Estimated by a model fitted to DFT

crystal & functional & remark & work of separation [J/m²] \\
\hline
P63/mmc Mg(0001) on Pm-3m ScPd3(110) & ML-predicted r2SCAN+rVV10 & - & 3.2 \\
Fm-3m Cu(100) on P-4m2 CdZnTe2(001) [zincblende (100)] & ML-predicted r2SCAN+rVV10 & this method failed a lab check: work of separation & 1.2 \\
film of LuS (100) [Fm-3m] on LuIr2 (111) [Fd-3m] & ML-predicted r2SCAN+rVV10 & - & 3 \\
film of BaNiF6 (10-10) [R-3m] on CaMoO4 (112) [I41/a] & ML-predicted r2SCAN+rVV10 & - & 0.6 \\